The (010) surface of orthorhombic BaFeGe2 (space group Immm, orthorhombic) was studied in ML-r2SCAN, where its work function Φ equals 2.87 eV.
orthorhombic GaLi3Te3 (space group Cmc21, orthorhombic) was studied in ML-r2SCAN+rVV10, where its bulk modulus K equals 26.3 GPa.